Source of all values: a machine-learned model estimating the named method's output, not calculations or measurements. Some random noise has been added.

ML-estimated HSE06 | the dopant-decorated vacancy B4V in silicon with the W interstitial attached (remark: all defects neutral) | interstitial-to-cluster binding energy | 3.91 eV
According to ML-estimated HSE06, the binding energy (positive if they attract) (between neutral defects) for a vacancy on the As sublattice paired with a vacancy on the As sublattice (V_As–V_As) in zinc-blende AlAs (F-43m) equals 1.47 eV.
For the interfacial segregation energy (energy at the preferred interface site, taking the semiconductor interior as zero) for a single Sb atom replacing Si at the interface that Si(110) forms with NiP (remark: an idealized interface), the ML-estimated r²SCAN value is about -0.8 eV.
Next is Sb(0001) on NiSi(111) with an amount of C equivalent to 0.43 ML trapped beneath the film (remark: not checked against measurements), where ML-estimated r²SCAN puts the impurity-modified work of separation at 0.5 J m-2.
Note that the ML-estimated HSE06 pairing energy for neutral pair from neutral constituents (> 0 is attractive) for the W_i–H_i pair in α-Ge is 1.7 eV.
The value we adopt for the ML-estimated r²SCAN segregation energy of one Bi atom in place of a host Si atom placed at the VRh-on-Si(001) interface (remark: an idealized interface) is -1.1 eV.
